Estimates, from a fitted model

# ML-estimated c lattice parameter [Å]; ML-estimated Debye temperature Θ_D [K]; ML-estimated bulk modulus [GPa]; ML-estimated average volume per atom [Å³ per atom]; ML-estimated formation enthalpy [eV atom⁻¹]
Ho2Ir (space group P63/mmc, No. 194), 6.31 178 85 23.5 -0.74
Cl6IrLi (space group R-3, No. 148), 15.99 181 16.2 22.8 -0.93
Zr2Al0.1Bi0.9C (space group P63/mmc, No. 194), 16.02 334 134 18.46 -0.86
Co3Sn2O0.95Se1.05 (space group R-3m), 16.27 300 112 15.11 -0.47
As2DyFe4 (space group P42/mnm, No. 136), 4.321 309 101 14.71 -0.49
FGdSe (space group P4/nmm, No. 129), 7.79 305 95 18.73 -3.11
Nd3NbCl3O6 (space group P63/m), 5.29 355 102 15.68 -3.30
Cd2CeSn2 (space group I4/mmm, No. 139), 10.28 186 57 25.9 -0.42
AsMgPt5 (space group P4/mmm, No. 123), 7.05 263 190 15.52 -0.47
O9Rb2Ti2 (space group R3, No. 146), 8.65 313 44.3 15.63 -1.95
HNZn2 (space group R-3m, No. 166), 10.47 334 60 12.14 -0.10
F8KMg2Rb3 (space group P-3m1, No. 164), 11.58 357 44.6 16.03 -3.42
CdSrSb4Ge2 (space group I-4), 8.93 187 42.9 29.6 -0.26
YV0.91P0.09O4 (space group I41/amd, No. 141), 6.42 478 133 13.22 -3.19
CaAl7Pt2 (space group I4/mmm), 15.35 394 110 17.18 -0.69
H6Na2S6Zr (space group R-3, No. 148), 11.03 251 16.0 17.70 -0.76
CaSe3Ti (space group P63/mmc, No. 194), 9.48 241 53 23.3 -1.57
BaBe2As2 (space group P-3m1), 9.00 354 62 20.2 -0.74
K2O11SrW3 (space group R-3c, No. 167), 16.85 281 54 15.00 -2.47
Ce10Ni9Sn20 (space group P4/nmm, No. 129), 8.23 239 81 22.9 -0.67
NaCu1.57Fe0.43Se2 (space group I4/mmm, No. 139), 12.80 205 42.8 19.93 -0.59
F7K3Si (space group P4/mbm, No. 127), 5.63 316 32.3 14.94 -3.33
NiS0.93Se0.07 (space group P63/mmc, No. 194), 6.27 377 108 14.02 -0.51
LuIr2Sn2 (space group I4/mmm), 10.41 214 144 19.67 -0.63